# A fitted model's guesses for materials that may not exist (not simulated directly)

* ZnCo2MnO4 (I-42m): ML-r2SCAN+U bulk elastic modulus 142 GPa
* Sn0.125Ge0.875/Ge0.375Si0.625 heterojunction, (001) orientation, at the in-plane lattice constant of Si0.71875Ge0.1875Sn0.09375: ML-HSE06 + spin-orbit coupling (remark: this method failed a lab check) CBO (Si0.625Ge0.375 − Ge0.875Sn0.125) -0.3 eV